Estimates, from a fitted model

Columns: ML-estimated bulk modulus [GPa]; ML-estimated formation enthalpy [eV/at.]; ML-estimated thermal conductivity [W/m·K]; ML-estimated Debye temperature [K]
EuNO4, 67 -1.69 3.8 319
Mn4Sb2O9, 150 -1.91 4.6 461
HfC0.194N0.776, 270 -1.82 54 452
Ce2N3, 140 -1.61 5.9 371
Y3Si2Br5O6, 40 -2.96 2.4 261
Pt5Si, 260 -0.32 17 233
AgHoSe2, 56 -1.36 0.9 201
Ge2P, 44 -0.07 12 329
Cu3YGe (#99), 100 -0.41 23 323
SCd2 (#227), 52 -0.40 1.6 185
Mg0.99Mn0.01H2O2 (#164), 41 -1.91 16 574
CBr, 12 0.10 2.7 168
Si0.88Ge0.12, 90 -0.05 33 554
CaP4H6W2O16, 40 -2.00 2.8 348
KEr2Ag2.97Na0.03S5, 58 -1.35 0.8 236
CoPSe3, 34 -0.31 5.2 197